compound & space group & theory & static dielectric constant \\
\hline
BeCs$_3$GeN$_{10}$Nb$_3$Y$_2$ & P$\bar{1}$ & ML-DFT-HSE06 & 14 \\
KMnGe$_{2}$O$_{6}$ & C2/c, monoclinic & ML-r2SCAN+U and HSE06 & 9 \\
NaLi2In3O6 & Pm & ML-r2SCANh & 13 \\
As$_2$BS$_{11}$ScTl$_6$ & P$\bar{3}$m1 & ML-HSEsol & 21 \\
Al$_2$As$_2$Sr & P2/m & ML-r2SCAN and r2SCAN+rVV10 & 14 \\
CoLi$_2$O$_4$Tl & C2 & ML-r2SCAN+U and HSE06 & 20 \\
ordered AgIn$_{0.5}$Al$_{0.5}$O$_2$ & P312 & ML-DFT-r2SCAN & 10 \\
Cu$_3$O$_6$Y & I4$_1$/a & ML-DFT-r2SCAN & 15 \\
CuHg$_2$Ni$_3$O$_{10}$Te$_2$ & P$\bar{1}$ & ML-r2SCANh & 11 \\
CoO$_5$RhSr$_2$ & Cmc2$_1$ & ML-r2SCAN+U and HSE06 & 15 \\
GaRa$_2$S$_5$Sc & Cmc2$_1$ & ML-DFT-r2SCAN & 13 \\
FeAlTeO6 & P-31c & ML-r2SCAN+U and HSE06 & 15 \\